InN (F-43m), In and N on each other's sites, charge: 0
functional: ML-DFT (r2SCAN)
energy required to interchange two atoms on nearby lattice sites: 8.66 eV

CeSnGe (P6₃22), germanium–tin anti-site defect pair, charge: 0
functional: ML-DFT (r2SCAN)
energy required to interchange two atoms on nearby lattice sites: 0.16 eV

LiTcO₄ (I-4), lithium–technetium anti-site defect pair, charge: 0
functional: ML-DFT (r2SCAN)
energy required to interchange two atoms on nearby lattice sites: 5.49 eV

YNi4P2 (P42/mnm), P and Ni on each other's sites, charge: 0
functional: ML-r²SCAN+rVV10
energy required to interchange two atoms on nearby lattice sites: 2.81 eV